Approximate values: calculated results with some random noise added.

For Al2O3 with a crystalline Zr3WC4 overlayer, interfacial oxygen 7 nm⁻² (remark: a learned potential made the glass), the approximate r2SCAN ideal work of separation with unrelaxed surfaces is 1.32 J/m^2.
Note that the approximate r2SCAN ideal work of separation with unrelaxed surfaces for HfO2 with a CoIr overlayer (remark: a learned potential made the glass) is 1.98 J/m^2.
Q: What is the approximate r2SCAN+rVV10 work of separation without relaxation for monolayer BiOI on a Zn(10-10) electrode? A: about 0.1 J/m^2.
According to approximate r2SCAN, the ideal work of separation with unrelaxed surfaces for SiO2 with a Ba3Re overlayer (remark: a learned potential made the glass) equals about 3.00 J/m^2.
In the approximate r2SCAN description of crystalline VWC2 on amorphous HfO2 with 7 O/nm² between them (remark: a learned potential made the glass), the ideal work of separation with unrelaxed surfaces is 2.5 J/m^2.
The approximate r2SCAN value of the ideal work of separation with unrelaxed surfaces for HfO2 with a largely disordered AgSr overlayer, interfacial oxygen 4.5 nm⁻² (remark: a learned potential made the glass) is 3.48 J/m^2.
Next is Al2O3 with a crystalline Au3Cu overlayer (remark: a learned potential made the glass), where approximate r2SCAN puts the ideal work of separation with unrelaxed surfaces at 0.62 J/m^2.
Approximate r2SCAN+rVV10 predicts the work of separation without relaxation for monolayer MoS2 on Ti(10-10) (remark: the sheet didn't stay whole) to be 5.32 J/m^2.
For monolayer SnS on a CuZn(110) electrode, approximate r2SCAN+rVV10 gives the work of separation without relaxation as about 1.36 J/m^2.
In this work, the ideal work of separation with unrelaxed surfaces for Al2O3 with a largely disordered CaCd overlayer, interfacial oxygen 2 nm⁻² (remark: a learned potential made the glass) at the approximate r2SCAN level is 2.95 J/m^2.
The approximate r2SCAN prediction for the ideal work of separation with unrelaxed surfaces of W3Zr on amorphous SiO2 (remark: a learned potential made the glass) is 1.85 J/m^2.
If you need the work of separation without relaxation for monolayer WS2 on a PtTe2 electrode, approximate r2SCAN+rVV10 gives about 0.11 J/m^2.
When Al2O3 with a crystalline MoPt overlayer, interfacial oxygen 2 nm⁻² (remark: a learned potential made the glass) is treated with approximate r2SCAN, the ideal work of separation with unrelaxed surfaces is 1.84 J/m^2.
Result for HfO2 with a crystalline NbC overlayer, interfacial oxygen 2 nm⁻² (remark: a learned potential made the glass), approximate r2SCAN level, ideal work of separation with unrelaxed surfaces: 2.59 J/m^2.
Here the work of separation without relaxation for monolayer PtS2 on Ti2CCl2 is given by approximate r2SCAN+rVV10 as 0.6 J/m^2.
